Formula; Symmetry; Method; Result
HfVO₃; Pnma; ML-r²SCAN; average volume per atom 10.9 Å³ per atom
Ti₈Ga₂₁Sb₃; P3̄; ML-r²SCAN; electronic DOS at the Fermi energy 0.363 per eV per atom